Neural-network predictions for real and hypothetical materials.

[ML-r2SCAN] monoclinic Ge5S8 [C2/m]: θ_Debye = 270 K
[ML-r2SCAN] tetragonal Ni6MnIn2 [I4/mmm]: θ_Debye = 376 K
[ML-r2SCAN] orthorhombic Ce2Ni5Ag2O13 [Pnma]: θ_Debye = 483 K
[ML-r²SCAN+rVV10] orthorhombic CaYGa4SbPd [P212121]: θ_Debye = 305 K
[ML-r2SCAN] NaMgZr2F11 [P-1]: θ_Debye = 393 K
[ML-r2SCAN] cubic CuCr4VS8 [F-43m]: θ_Debye = 416 K
[ML-r2SCAN] monoclinic Ca6InGa25Cu2N5 [P21/c]: θ_Debye = 369 K
[ML-r²SCAN+rVV10] orthorhombic InLaTe [Pmn21]: θ_Debye = 203 K
[ML-r2SCAN] Sc3IrGa3Ge2 [P-62m]: θ_Debye = 405 K
[ML-r2SCAN] monoclinic La3Zr5Al3Sn4Pt6 [C2/c]: θ_Debye = 292 K
[ML-r2SCAN] hexagonal YMn6Ge6 [P6/mmm]: θ_Debye = 485 K
[ML-r2SCAN] InGa5N4 [R3m]: θ_Debye = 474 K